Crystal	Space group	Case	Functional	Formation energy of a pair of neighbouring anti-site defects [eV]
CdBe7S8	F-43m	Cd and Be on each other's sites, charge: 0	ML-r2SCAN	-0.19
Mn2NbSe6	C2/m	one manganese and one niobium atom with their lattice sites swapped, charge: 0	ML-r2SCAN+rVV10	-0.01